A machine-learned model estimated all of the following values to approximate the stated functional; they are not calculations or measurements. Some random noise has been added.

The table lists the ML-estimated r2SCAN+rVV10 work of separation for an overlayer of Au (111) on RuO₂ (110) (rutile structure) with an amount of H equivalent to 0.40 ML at the buried interface (remark: this method has passed no lab check, and failed one on pairs that react) as about 1.0 J/m².
For the relaxed separation work (lower of the values for leaving the impurity on the film or on the substrate) of Pt (111) deposited over an amount of O equivalent to 3/4 ML on Ga-ended Ti₂GaC (0001) (211 MAX structure) (remark: not checked against measurements), ML-estimated DFT-r2SCAN yields 0.5 J/m².
The overall cluster binding energy (all species neutral, positive when more stable than the fully separated parts) that ML-estimated DFT-HSE06 assigns to a complex of one vacancy and one Zn and two Ge on adjoining lattice sites in diamond cubic Si is 2.7 eV.
Within ML-estimated DFT-r2SCAN, the segregation energy per atom (most stable interface position minus a position inside the semiconductor) for the a-Ga₀.₇La₀.₃O₁.₅/Si (001) heterointerface hosting an interstitial Ni atom (remark: an idealized interface; a learned potential made the glass) comes to about 0.1 eV.
The ML-estimated DFT-HSE06 result for the binding energy of the complex (positive means attraction) for neutral pair from neutral constituents of Br on Ge's site next to interstitial Na in zinc-blende SiGe (F-43m, an ordered alloy) is about 1.38 eV.
The ML-estimated r2SCAN+rVV10 relaxed adhesion energy (work per area to split the interface, minimized over which surface keeps the impurity) for Ag (111) bonded to ReB₂ (11-20) (rhenium diboride structure) with 2.7e14 Ti atoms per square centimetre in between (remark: this method has passed no lab check, and failed one on pairs that react) is 2.6 J/m².
